Approximate values from a learned model:

Calculations on Hf5Sn3 on CdSe(10-10) with ML-r²SCAN yield an interface energy of -0.2 J/m².

Calculations on the ZnO(0001̄)/CoSn₂ interface with ML-r²SCAN yield an interface energy of 0.7 J/m².

With ML-r²SCAN, we obtain for the β-Ga₂O₃(100)/Ru₂B₃ interface an interface energy of 1.0 J/m².

Calculations on the AlSb(110)/HfGe₂ interface with ML-r²SCAN yield an interface energy of 0.9 J/m².

With ML-r²SCAN, we obtain for the BAs(001)/Pt₃Si interface an interface energy of 0.5 J/m².

With ML-r²SCAN, we obtain for Nb3Au2 on BAs(001) an interface energy of 0.8 J/m².

Calculations on the GaSb(110)/YSn₃ interface with ML-r²SCAN yield an interface energy of 0.1 J/m².

With ML-r²SCAN, we obtain for the O-terminated diamond(111)/ScIr interface an interface energy of -5.9 J/m².

Calculations on the CdTe(001)/Yb₃Ge₅ interface with ML-r²SCAN yield an interface energy of 0.0 J/m².

Calculations on the InGaAs₂(001)/Ti₅Si₃ interface with ML-r²SCAN yield an interface energy of 0.3 J/m².

Calculations on the AlGaAs₂(001)/ZrSi interface with ML-r²SCAN yield an interface energy of 0.7 J/m².

Calculations on ScPd2Ga on AlGaSb2(001) with ML-r²SCAN yield an interface energy of 0.4 J/m².

Calculations on the diamond(111)/ZrOs interface with ML-r²SCAN yield an interface energy of 3.0 J/m².

Calculations on TiRh3 on Si(111), with segregated Hf with ML-r²SCAN yield an interface energy of -1.2 J/m².

Calculations on HfSi on CdS(0001) with ML-r²SCAN yield an interface energy of -0.3 J/m².

With ML-r²SCAN, we obtain for the ZnSe(110)/V₂H interface an interface energy of 0.9 J/m².